A machine-learned model estimated all of the following values to approximate the stated functional; they are not calculations or measurements. Some random noise has been added.

The ML-estimated r2SCAN prediction for the relaxed film-substrate work of separation of an overlayer of Re(0001) on Hf-ended orthorhombic perovskite-type SrHfO3(010) with 11.0 atoms/nm² of S at the buried interface (remark: not checked against measurements) is 0.39 J/m².
With the ML-estimated r2SCAN+rVV10 functional, the relaxed separation work (lower of the values for leaving the impurity on the film or on the substrate) for a film of Cu(001) on TaN-ended Ta2N(-12-11) (ε-Fe2N structure) with 2.9 atoms of N per square nanometre at the interface (remark: this method has passed no lab check, and failed one on pairs that react) works out to 2.5 J/m2.
With ML-estimated r2SCAN+rVV10, the relaxed separation work for the Cr(110)-on-TiSi-ended Mn5Si3-type Ti5Si3(10-11) interface carrying N impurities at 8.2e14 cm⁻² (remark: this method has passed no lab check, and failed one on pairs that react) is 3.1 J/m².
If ML-estimated r2SCAN+rVV10 is used for the interface between Sn(100) and rock salt-type LiF(001) containing 4.2e14 H atoms per square centimetre (remark: this method failed a lab check: a work of adhesion's change between two substrates), the resulting impurity-modified work of separation is 0.4 J/m².
The entry for VB(111) (CrB structure) coated with Re(0001), with S at a dose of 4.8e14 cm^-2 at the boundary (remark: this method has passed no lab check, and failed one on pairs that react) records the ML-estimated r2SCAN+rVV10 relaxed work of separation as 2.3 J/m².
Estimated relaxed separation work for an interface holding S at a dose of 1.1e15 cm^-2 between Pd(001) and RuO2(110) (rutile structure) (remark: not checked against measurements) (ML-estimated r2SCAN): 0.41 J/m2.
For V(110) bonded to V-ended V2AlC(0001) (211 MAX structure) with Cl at 11.3 atoms per nm² in between (remark: this method has passed no lab check, and failed one on pairs that react), the film-substrate work of separation (including relaxation, with the impurity remaining on the surface where it is more stable) at the ML-estimated r2SCAN+rVV10 level of theory is 1.4 J/m².
